Properties predicted by machine learning for real and hypothetical materials

monoclinic SbB15Se16 (Cm), B diffusing interstitially, ion charge: 1, path: the easiest by ML-r²SCAN on a learned potential's paths → diffusion barrier 0.7 eV
trigonal Ca3Al3VGe2O14 (P321), Ca diffusing interstitially, ion charge: 2, path: the easiest by ML-r²SCAN on a learned potential's paths → diffusion barrier 0.3 eV
cubic Mn (elemental manganese) (Im-3m), V(Mn) migration, path: the easiest by ML-r²SCAN on a learned potential's paths → diffusion barrier 0.6 eV
rhombohedral Li2TaNbO6 (R3), V(Li) migration, ion charge: 1, path: the easiest by ML-HSE06 on a learned potential's paths → diffusion barrier 1.3 eV
K2CoWO2(PO4)2 (P41212), O migration by the vacancy mechanism, charge: -2, path: the easiest by ML-HSE06 on a learned potential's paths → diffusion barrier 0.7 eV
rhombohedral Sr4HfO6 (R-3c), V(O) migration, ion charge: -2, path: the easiest by ML-r²SCAN on a learned potential's paths → diffusion barrier 0.7 eV
orthorhombic CaMnOS (Cmc2_1), V(O) migration, ion charge: -2, path: the easiest by ML-r²SCAN on a learned potential's paths → diffusion barrier 1.0 eV
rhombohedral MgPbSeS (R3), Mg diffusing interstitially, ion charge: 2, path: the easiest by ML-r²SCAN+rVV10 on a learned potential's paths → diffusion barrier 0.6 eV
orthorhombic CaHoGaO4 (Pnma), V(O) migration, ion charge: -2, path: the easiest by ML-r²SCAN on a learned potential's paths → diffusion barrier 0.8 eV
BaYAuTe3 (Cmcm), Y migration by the vacancy mechanism, charge: 2, path: the easiest by ML-r²SCAN+rVV10 on a learned potential's paths → diffusion barrier 1.8 eV
orthorhombic Ca2Ge2O7 (Imma), Ca diffusing interstitially, ion charge: 2, path: the easiest by ML-HSE06 on a learned potential's paths → diffusion barrier 0.4 eV
monoclinic C13H5F5O2 (P2_1), V(H) migration, ion charge: 2, path: the easiest by ML-HSE06 on a learned potential's paths → diffusion barrier 0.8 eV
orthorhombic Sr3PbGa8S16 (Fddd), Sr diffusing interstitially, ion charge: 1, path: the easiest by ML-r²SCAN on a learned potential's paths → diffusion barrier 1.3 eV
tetragonal Y2Hf2O5S2 (I4/mmm), Hf diffusing interstitially, ion charge: 2, path: the easiest by ML-r²SCAN on a learned potential's paths → diffusion barrier 1.9 eV
rhombohedral Pt3CTe (R-3), V(Pt) migration, path: the easiest by ML-r²SCAN on a learned potential's paths → diffusion barrier 1.4 eV
Na2TiO3 (Pca21), O migration by the vacancy mechanism, charge: 2, path: the easiest by ML-r²SCAN on a learned potential's paths → diffusion barrier 0.6 eV
tetragonal AgTlSe2 (I-42d), Ag diffusing interstitially, ion charge: 1, path: the easiest by ML-r²SCAN+rVV10 on a learned potential's paths → diffusion barrier 0.1 eV
monoclinic Ba3CaMn4O12 (P2_1/m), V(Ca) migration, ion charge: 2, path: the easiest by ML-HSE06 on a learned potential's paths → diffusion barrier 3.0 eV
monoclinic La3Mg2Sc3Ag4Mo4 (Cm), V(La) migration, path: the easiest by ML-r²SCAN on a learned potential's paths → diffusion barrier 0.9 eV
orthorhombic PbHfO3 (lead hafnium oxide) (Amm2), V(O) migration, ion charge: -2, path: the easiest by ML-HSE06 on a learned potential's paths → diffusion barrier 0.5 eV
tetragonal TiVO4 (P-42_1m), v(Ti) migration, ion charge: 2, path: the easiest by ML-HSE06 on a learned potential's paths → diffusion barrier 1.8 eV
monoclinic Zn3SnAu8S9 (Pc), V(Zn) migration, ion charge: 2, path: the easiest by ML-HSE06 on a learned potential's paths → diffusion barrier 1.1 eV
tetragonal BaSr3Ti4O12 (I4mm), V(O) migration, ion charge: -2, path: the easiest by ML-r²SCAN on a learned potential's paths → diffusion barrier 0.5 eV
tetragonal TaAl3 (tantalum trialuminide) (I4/mmm), V(Al) migration, path: the easiest by ML-r²SCAN on a learned potential's paths → diffusion barrier 1.2 eV